BaSrIn₂ (Fm3̄m) by ML-r²SCAN -> luminous transmittance of a 10 nm thick film 30.9 %
Si₄PoMo₄P₂Se₅ (P4mm) by ML-r²SCAN -> luminous transmittance of a 10 nm thick film 29.3 %
Mn2Ni3Cu (P63/mmc) by ML-r²SCAN -> luminous transmittance of a 10 nm thick film 21.0 %
La₂TiPt₃Sn₄ (P4̄m2) by ML-r²SCAN -> luminous transmittance of a 10 nm thick film 27.7 %
GeRh₂Au₃ (Cmcm) by ML-r²SCAN -> luminous transmittance of a 10 nm thick film 25.2 %
Sc₂Zn (I4/mmm) by ML-r²SCAN -> luminous transmittance of a 10 nm thick film 30.2 %
La₅Mn₆In₂Ir₁₁ (P2₁/c) by ML-r²SCAN -> luminous transmittance of a 10 nm thick film 20.4 %
KNp₂Se₆ (Immm) by ML-r²SCAN+rVV10 -> luminous transmittance of a 10 nm thick film 67.3 %
Ag₅AuZn₆ (Cccm) by ML-r²SCAN -> luminous transmittance of a 10 nm thick film 36.6 %
Ac₂VPtN (Amm2) by ML-r²SCAN -> luminous transmittance of a 10 nm thick film 33.0 %
Mg₅P₆Sn (Cmmm) by ML-r²SCAN -> luminous transmittance of a 10 nm thick film 49.1 %
Sr₂Zn₃In₄Sn (P4̄m2) by ML-r²SCAN -> luminous transmittance of a 10 nm thick film 17.9 %
Ba₂Zn₂SnSi (P6̄m2) by ML-r²SCAN -> luminous transmittance of a 10 nm thick film 40.8 %
Ca₁₂ZnCrInRu (R3̄m) by ML-r²SCAN -> luminous transmittance of a 10 nm thick film 44.0 %
WSr₂ (Cmcm) by ML-r²SCAN -> luminous transmittance of a 10 nm thick film 39.5 %
Sc2In3As9P6Pd15 (P21/m) by ML-r²SCAN+rVV10 -> luminous transmittance of a 10 nm thick film 24.0 %